At the ML-DFT-r2SCAN level, orthorhombic Ba₆Zn₂In [Immm] shows an estimated energy band gap of 0.0 eV.
According to ML-r2SCAN+U, monoclinic Li₁₁V₁₂S₃₆ [C2] has an estimated energy band gap of 0.3 eV.